Estimates, from a fitted model

Columns: ML-estimated formation enthalpy [eV/at.]; ML-estimated total thermal conductivity [W/(m K)]; ML-estimated shear modulus [GPa]; ML-estimated volume per atom V₀ [Å³]
Br4Cs2Pd is -1.44 0.79 5.1 41.8
F6Rb2Te (space group Fm-3m, no. 225) is -2.55 0.77 9 18.40
I3Sc is -1.40 1.24 9 38.3
YTl2 is -0.42 15.7 24 25.9
RbV(AgO2)2 is -1.57 0.70 15 16.06
Pb3Pd is -0.17 15.8 15 24.9
Fe(AsS2)2 is -0.31 2.13 18 20.5
Cl4NiRb2 is -1.74 1.03 8 29.4